Estimates for ideal, clean interfaces

a film of CaGeN2(001) (I-42d) on NaInS2(10-14) (R-3m) was studied in estimated r2SCAN+rVV10, where its interface separation energy equals 1.12 J m⁻². Within estimated r2SCAN+rVV10, a film of Mo5Si3(110) (I4/mcm) on ZrNi3(10-11) (P6_3/mmc) is found to have an interface separation energy of 4.94 J m⁻². a film of BaTe(100) (Fm-3m) on InSiTe3(0001) (P-31m) was studied in estimated r2SCAN+rVV10, where its interface separation energy equals 0.37 J m⁻². Within estimated r2SCAN+rVV10, a film of NiAs(10-10) (P6_3/mmc) on KBiS2(10-14) (R-3m) (remark: this method failed a lab check: work of separation) is found to have an interface separation energy of 0.45 J m⁻². a film of NbB2(10-11) (P6/mmm) on Er(0001) (P6_3/mmc) was studied in estimated r2SCAN+rVV10, where its interface separation energy equals 3.5 J m⁻². Within estimated r2SCAN+rVV10, P63/mmc Ti2AlC(0001) on Pm-3n V3Sn(111) is found to have an interface separation energy of 4.04 J m⁻². Within estimated r2SCAN+rVV10, a film of Be(10-10) (P6_3/mmc) on La(111) (Fm-3m) is found to have an interface separation energy of 2.99 J m⁻². a film of ZrSiO4(100) (I4_1/amd) on ZnSe2(100) (Pa-3) was studied in estimated r2SCAN+rVV10, where its interface separation energy equals 0.51 J m⁻². Within estimated r2SCAN+rVV10, a film of TbTe(100) (Fm-3m) on NiSb2(101) (Pnnm) is found to have an interface separation energy of 1.29 J m⁻². In(101)/CaMoO4(001) was studied in estimated r2SCAN+rVV10 (remark: this method failed a lab check: a work of adhesion's change between two substrates), where its work of interfacial separation per unit area equals 0.38 J m⁻². a film of TiGe2(111) (Fddd) on CuSbS2(001) (Pnma) was studied in estimated r2SCAN+rVV10 (remark: this method failed a lab check: work of separation), where its interface separation energy equals 0.65 J m⁻². Within estimated r2SCAN+rVV10, a film of Co(111) (Fm-3m) on SnS(100) (Pnma) (remark: this method failed a lab check: work of separation) is found to have an interface separation energy of 1.65 J m⁻².